formula & space group & theory & estimated VBM–CBM gap [eV] \\
\hline
trigonal BiPb$_2$Si & P$\bar{3}$m1 & ML-optB86b-vdW & 0.00 \\
cubic Lu$_6$Os$_4$Rh$_{19}$ & F$\bar{4}$3m & ML-DFT-r2SCAN & 0.00 \\
monoclinic LiPd$_2$Rb$_3$S$_{10}$Te$_2$ & P2$_1$/m & ML-DFT-r2SCAN & 1.54 \\
GeGaSe3 & P-31m & ML-DFT-r2SCAN & 1.11 \\